However they are worded, all statements below give machine-learned estimates of the named method's results, not calculations or measurements. Some random noise has been added.

The predicted binding energy (neutral defects, isolated defects minus complex) for Ag in an interstitial position paired with Cu in an interstitial position (Agᵢ–Cuᵢ) in ZrSiO₄ (I4₁/amd), using surrogate HSE06, is 0.32 eV.
With the surrogate r²SCAN functional, the dopant segregation energy (best interface site relative to the semiconductor interior, negative if the interface is preferred) for As substituting for Si in the interfacial region of IrSn (relaxed from COD 1522618)/Si(100) (remark: an idealized interface) works out to -1.0 eV.
Surrogate r2SCAN+rVV10 predicts the relaxed work of separation (cost per unit area of detaching the film, with the impurity on the more favourable face) for Cu(001) in contact with WC-terminated W<sub>2</sub>C(110) across an interface containing 0.83 ML of P (remark: this method has passed no lab check, and failed one on pairs that react) to be 2.0 J/m^2.
The surrogate r²SCAN value of the dopant segregation energy (positive if the dopant prefers the semiconductor interior to every interface site) for the CaSi (CrB type)/Ge(100) heterointerface hosting an interstitial Co atom (remark: an idealized interface) is -1.2 eV.
For Pt at an interstitial site next to S on the Si site (Pt(i)–S(Si)) in zinc-blende Si0.5Ge0.5 (F-43m, an ordered alloy), surrogate HSE06 gives the pair binding energy (neutral pair from neutral constituents, positive = bound) as 1.6 eV.
Surrogate HSE06 puts the pair binding energy (neutral defects, isolated defects minus complex) for the complex formed by a substitutional hydrogen impurity at the sulfur site and a substitutional gallium impurity at the tungsten site (HS–GaW) in 2H-WS2 at about 1.91 eV.
If surrogate r²SCAN is used for the Ag(111)/PtCoO<sub>2</sub>(01-12) junction incorporating O at a dose of 4.6e14 cm^-2 (remark: not checked against measurements), the resulting interfacial work of separation is 1.7 J/m^2.
We report the surrogate r²SCAN segregation energy for Bi (arsenic type) on Si(111) with one Ag atom in an interstitial position at the interface (remark: an idealized interface) as -2.1 eV.
Evaluating the binding energy E_b (neutral pair from neutral constituents, energy released on pairing) for P on Ge's site next to interstitial Ta in diamond-cubic Ge (Fd-3m) with surrogate HSE06 gives about 1.0 eV.
Our surrogate r²SCAN estimate of the work of separation after relaxation for Al(111) on C49-structured TiSi<sub>2</sub>(010) with 5.6 atoms of O per square nanometre trapped beneath the film (remark: not checked against measurements) is about 1.1 J/m^2.
According to surrogate r²SCAN, the segregation energy per atom (most stable interface position minus a position inside the semiconductor) for substitutional In placed at the Rh<sub>2</sub>Ge-on-Si(100) interface (remark: an idealized interface) equals -1.5 eV.
What does surrogate HSE06 give for the pair binding energy for neutral defects (positive if bound) of the O_i–N_i complex in zinc-blende InP (F-43m)? 2.1 eV.
Entry for Au on Si's site next to Sn on Ge's site in zinc-blende SiGe (F-43m, an ordered alloy): surrogate HSE06 pair binding energy (energy cost of separating the pair) for neutral defects = 0.2 eV.
